Surrogate-model predictions

| Compound | Theory | Remark | Interfacial work of separation [J/m^2] |
|---|---|---|---|
| cubic FeNi3(110) grown on hexagonal Hf(10-11) | ML-estimated r2SCAN+rVV10 | - | 4.52 |
| cubic Cu(110) grown on orthorhombic BaGeO3(001) | ML-estimated r2SCAN+rVV10 | this method failed a lab check: work of separation | 0.85 |
| orthorhombic NaAlF4(010) grown on orthorhombic YAlO3(100) | ML-estimated r2SCAN+rVV10 | - | 0.86 |
| rhombohedral Bi(01-12) grown on trigonal SiO2(01-11) | ML-estimated r2SCAN+rVV10 | this method failed a lab check: work of separation | 0.62 |